compound & symmetry & theory & crystal binding energy relative to isolated atoms [eV atom⁻¹] \\
\hline
AuSe2 & P-42_1m & ML-r2SCAN+rVV10 & 2.99 \\
Y6NbIn2 & Pmm2 & ML-r²SCAN & 4.24 \\